CdS₂ in Pa3̄, no. 205, Cl-for-S substitution, in the growth that favours it most | ML-r2SCAN with HSE06 band edges (remark: further charges may be stable) | charge-state -1 formation energy (EF at the VB maximum) 1.78 eV
Mn₂BAs in P6₃/mmc, no. 194 | ML-r2SCAN | interband imaginary permittivity ε″ at 0.5 eV 44.4
Sc₁₀Ag₆Pd₁₉Au₃ in R3̄m, no. 166 | ML-r2SCAN | elastic anisotropy index Aᵁ 0.61
Sc₅ZnCu₃S₁₂ in F4̄3m, no. 216 | ML-r2SCAN | μ0M 0.037 T
Ca2InGe in P21/m | ML-r2SCAN | interband imaginary permittivity ε″ at 3 eV 12.2
CaSn₂Ge in P4/mmm, no. 123 | ML-r2SCAN | D(EF) 0.295 per eV per atom
Fe4Co in C2/m | ML-r2SCAN | worst-axis ρ0λ 11.4 ×10⁻¹⁶ Ω m²
Sm(0001) on top of Bi₂MgO₆(110) | ML-r2SCAN+rVV10 | interface dipole barrier -2.88 eV
SrCa7Pt4Rh4 in Amm2 | ML-r2SCAN | interband imaginary permittivity ε″ at 1.5 eV 18.4
TmMgGa in P6₃/mmc, no. 194 | ML-r2SCAN | Debye characteristic temperature 325 K
CrTa₂O₆ in P1̄, no. 2 | ML-r2SCAN+U | Young's modulus (Y) 160 GPa
Ni₃Mg₄Zn₂ in C2/m, no. 12 | ML-r2SCAN | interband imaginary permittivity ε″ at 3 eV 14.9
Hf₇VPd₈InSn₇ in F4̄3m, no. 216 | ML-r2SCAN | phonon free energy at 298 K -34 meV/atom
CaLaZnNbO₆ in P1, no. 1 | ML-r2SCAN | highest infrared-active longitudinal optical mode frequency 753 1/cm
RuPS in P2₁/c, no. 14, F-for-S substitution, in the growth that favours it most | ML-r2SCAN with HSE06 band edges (remark: further charges may be stable) | charge-state -1 formation energy (EF at the VB maximum) 3.20 eV
ScAu₃GaBi₃ in P3m1, no. 156 | ML-r2SCAN+rVV10 | D(EF) 0.319 per eV per atom